{"compound": "SrSnO₃ (strontium stannate)", "space_group": "Pnma, no. 62", "system": "As atom occupying a Sn lattice site", "method": "ML-DD-RSH-CAM", "remark": "further charges may be stable", "charge-state transition level (+/0) referenced to the VBM [eV]": 4.5}
{"compound": "LiBeP", "space_group": "P4/nmm", "system": "Mg on Be's site", "method": "ML-HSE06", "remark": "further charges may be stable", "charge-state transition level (+/0) referenced to the VBM [eV]": 0.0}
{"compound": "CoTaO₄", "space_group": "C2/m, no. 12", "system": "interstitial Ta", "method": "ML-r²SCAN with HSE06 band edges", "remark": "further charges may be stable", "charge-state transition level (+/0) referenced to the VBM [eV]": 2.7}
{"compound": "AgMgGaSe₃", "space_group": "Cm, no. 8", "system": "Al atom occupying a Mg lattice site", "method": "ML-HSE06", "remark": "further charges may be stable", "charge-state transition level (+/0) referenced to the VBM [eV]": 1.3}
{"compound": "Be₃TeSO₉", "space_group": "P2₁/m, no. 11", "system": "F atom occupying an O lattice site", "method": "ML-DD-RSH-CAM", "remark": "further charges may be stable", "charge-state transition level (+/0) referenced to the VBM [eV]": 4.6}
{"compound": "LiSrBS₃", "space_group": "Pnma, no. 62", "system": "Li-on-Sr antisite defect", "method": "ML-r²SCAN+rVV10 with HSE06 band edges", "remark": "further charges may be stable", "charge-state transition level (+/0) referenced to the VBM [eV]": 0.6}
{"compound": "ZnIn2SiP4", "space_group": "I-42m", "system": "In on Zn's site", "method": "ML-DD-RSH-CAM", "remark": "further charges may be stable", "charge-state transition level (+/0) referenced to the VBM [eV]": 2.2}
{"compound": "Ga4TiO8", "space_group": "C2/m", "system": "N on O's site", "method": "ML-r²SCAN with HSE06 band edges", "remark": "further charges may be stable", "charge-state transition level (+/0) referenced to the VBM [eV]": 1.2}